Fm-3m RbI(100) on I41/a HfGeO4(001) was studied in ML-r2SCAN+rVV10 with HSE06 band edges, where its valence-band edge of RbI above that of HfGeO₄ equals 2.2 eV.

Within ML-r2SCAN+rVV10 with HSE06 band edges, a tetragonal BaCu₂O₂(100)/cubic Rb₂TeCl₆(100) heterostructure is found to have a valence-band edge of BaCu₂O₂ above that of Rb₂TeCl₆ of 1.7 eV.

Fm-3m KCl(100) on P212121 Ag2GeO3(001) was studied in ML-r2SCAN+rVV10 with HSE06 band edges, where its valence-band edge of KCl above that of Ag₂GeO₃ equals -2.2 eV.

a cubic AlSb(110)/tetragonal HfO₂(100) heterostructure was studied in ML-r2SCAN+rVV10 with HSE06 band edges, where its valence-band edge of AlSb above that of HfO₂ equals 4.3 eV.

a chalcopyrite MgGeP₂(101)/cubic BaSnO₃(100) heterostructure was studied in ML-r2SCAN+rVV10 with HSE06 band edges, where its valence-band edge of MgGeP₂ above that of BaSnO₃ equals 2.3 eV.

an orthorhombic BaGeO₃(001)/monoclinic As₂Se₃(010) heterostructure was studied in ML-r2SCAN+rVV10 with HSE06 band edges, where its valence-band edge of BaGeO₃ above that of As₂Se₃ equals -1.6 eV.

Within ML-r2SCAN+rVV10 with HSE06 band edges, P-3m1 MgI2(0001) on I-42m Cu2CdSnTe4(103) is found to have a valence-band edge of MgI₂ above that of Cu₂CdSnTe₄ of -1.8 eV.

a pyroxene-type BiGaO₃(001)/cubic GaAs(100) heterostructure was studied in ML-r2SCAN+rVV10 with HSE06 band edges, where its valence-band edge of BiGaO₃ above that of GaAs equals -2.3 eV.

Within ML-r2SCAN+rVV10 with HSE06 band edges, a hexagonal BaAgSb(0001)/trigonal Ge₂As₂Te₅(0001) heterostructure is found to have a valence-band edge of BaAgSb above that of Ge₂As₂Te₅ of 0.8 eV.

Within ML-r2SCAN+rVV10 with HSE06 band edges, a perovskite KTaO₃(110)/rhombohedral AgInO₂(011̄2) heterostructure, lattice match 2 is found to have a valence-band edge of KTaO₃ above that of AgInO₂ of -1.5 eV.

Within ML-r2SCAN+rVV10 with HSE06 band edges, a tetragonal SrO₂(001)/tetragonal ZnGa₂S₄(100) heterostructure is found to have a valence-band edge of SrO₂ above that of ZnGa₂S₄ of 1.9 eV.

R-3m LiCoO2(0001) on P-31m CaSb2O6(10-12) was studied in ML-r2SCAN+rVV10 with HSE06 band edges, where its valence-band edge of LiCoO₂ above that of CaSb₂O₆ equals 2.3 eV.

Within ML-r2SCAN+rVV10 with HSE06 band edges, a cubic CdF₂(110)/ferroelectric orthorhombic HfO₂(110) heterostructure is found to have a valence-band edge of CdF₂ above that of HfO₂ of -2.1 eV.

a tetragonal LaOF(001)/tetragonal ZnCN₂(100) heterostructure was studied in ML-r2SCAN+rVV10 with HSE06 band edges, where its valence-band edge of LaOF above that of ZnCN₂ equals -0.3 eV.

Within ML-r2SCAN+rVV10 with HSE06 band edges, P4mm PbTiO3(100) on I-42d CuInSe2(110), fit 3 is found to have a valence-band edge of PbTiO₃ above that of CuInSe₂ of -1.4 eV.

a trigonal Mg₃Nb₆O₁₁(0001)/rhombohedral RhF₃(101̄4) heterostructure was studied in ML-r2SCAN+rVV10 with HSE06 band edges, where its valence-band edge of Mg₃Nb₆O₁₁ above that of RhF₃ equals 1.4 eV.

P63/m LaBr3(10-10) on P-3m1 SnS2(0001) was studied in ML-r2SCAN+rVV10 with HSE06 band edges, where its valence-band edge of LaBr₃ above that of SnS₂ equals -0.4 eV.

Within ML-r2SCAN+rVV10 with HSE06 band edges, a monoclinic TaON(100)/tetragonal SrMoO₄(001) heterostructure is found to have a valence-band edge of TaON above that of SrMoO₄ of 1.8 eV.

I4/mmm Ba2SnO4(001) on I41/a CaWO4(101) was studied in ML-r2SCAN+rVV10 with HSE06 band edges, where its valence-band edge of Ba₂SnO₄ above that of CaWO₄ equals 1.3 eV.

Within ML-r2SCAN+rVV10 with HSE06 band edges, a hexagonal GaS(0001)/cubic ScNiBi(110) heterostructure is found to have a valence-band edge of GaS above that of ScNiBi of -2.0 eV.

a trigonal SrMg₂As₂(101̄1)/monoclinic La₂Si₂O₇(011) heterostructure was studied in ML-r2SCAN+rVV10 with HSE06 band edges, where its valence-band edge of SrMg₂As₂ above that of La₂Si₂O₇ equals 3.5 eV.

a hexagonal InGaO₃(0001)/perovskite GdGaO₃(001) heterostructure was studied in ML-r2SCAN+rVV10 with HSE06 band edges (remark: 4f levels left out), where its valence-band edge of InGaO₃ above that of GdGaO₃ equals -0.3 eV.

a cubic InSb(110)/perovskite YScO₃(100) heterostructure was studied in ML-r2SCAN+rVV10 with HSE06 band edges, where its valence-band edge of InSb above that of YScO₃ equals 3.2 eV.

Within ML-r2SCAN+rVV10 with HSE06 band edges, an orthorhombic BaI₂(100)/tetragonal LaCuOSe(100) heterostructure is found to have a valence-band edge of BaI₂ above that of LaCuOSe of -2.2 eV.

a TiSi2-type RuAl₂(001)/tetragonal GeO₂(110) heterostructure was studied in ML-r2SCAN+rVV10 with HSE06 band edges, where its valence-band edge of RuAl₂ above that of GeO₂ equals 3.6 eV.

Within ML-r2SCAN+rVV10 with HSE06 band edges, a monoclinic SrBi₂O₄(100)/hexagonal CdS(101̄0) heterostructure, lattice match 3 is found to have a valence-band edge of SrBi₂O₄ above that of CdS of -0.2 eV.

a rhombohedral BaTiF₆(011̄2)/tetragonal YPO₄(100) heterostructure was studied in ML-r2SCAN+rVV10 with HSE06 band edges, where its valence-band edge of BaTiF₆ above that of YPO₄ equals -2.0 eV.

an orthorhombic LaOS(110)/cubic BN(110) heterostructure was studied in ML-r2SCAN+rVV10 with HSE06 band edges, where its valence-band edge of LaOS above that of BN equals 3.3 eV.

a rhombohedral Bi₂Te₃(0001)/stannite Ag₂ZnSnS₄(103) heterostructure was studied in ML-r2SCAN+rVV10 with HSE06 band edges, where its valence-band edge of Bi₂Te₃ above that of Ag₂ZnSnS₄ equals 0.1 eV.

a trigonal Ag₂BaS₂(101̄1)/perovskite KMgH₃(100) heterostructure was studied in ML-r2SCAN+rVV10 with HSE06 band edges, where its valence-band edge of Ag₂BaS₂ above that of KMgH₃ equals 0.6 eV.

F-43m ZnSe(110) on P21/c SrNb2O6(010), fit 2 was studied in ML-r2SCAN+rVV10 with HSE06 band edges, where its valence-band edge of ZnSe above that of SrNb₂O₆ equals 2.5 eV.

a paraelectric BaAl₂O₄(0001)/tetragonal Ba₂ZrO₄(001) heterostructure was studied in ML-r2SCAN+rVV10 with HSE06 band edges, where its valence-band edge of BaAl₂O₄ above that of Ba₂ZrO₄ equals -0.7 eV.